Estimates, from a fitted model

# ML-estimated formation enthalpy [eV/atom]; ML-estimated modulus of rigidity [GPa]; ML-estimated linear thermal expansion coefficient [10⁻⁶/K]; ML-estimated bulk modulus K [GPa]; ML-estimated volume per atom [Å³]
Mo3In: 0.04, 104, 7.1, 209, 16.49
La2Nb3P2: -0.92, 49.0, 9.3, 111, 21.4
CsBaI3: -1.98, 6.8, 39.4, 13.5, 48.2
La5BIr2Rh2: -0.72, 27.4, 9.4, 89, 22.8
SrNiH4: -0.41, 31.7, 17.9, 45.3, 10.46
MoC: -0.19, 238, 4.9, 351, 10.25
Ba0.5Ca0.5Cl2: -2.87, 13.9, 24.9, 31.5, 28.7
Lu4SiGe3O14: -3.09, 71, 5.1, 170, 12.09
Zr5S8: -1.84, 42.7, 10.8, 75, 20.5
As2Se2O3: -0.82, 10.5, 22.4, 17.8, 19.62
RbC3: 0.12, 10.3, 24.9, 23.9, 21.4
Rb3Cu2F7: -2.48, 18.9, 22.1, 38.3, 16.00
Ti9Pt11: -0.89, 60, 10.0, 210, 15.56
TbIO: -3.00, 24.4, 17.4, 40.7, 24.0
La(HS)3: -1.05, 16.0, 16.2, 28.7, 17.21
B4BiO2: -0.95, 45.6, 8.7, 70, 13.04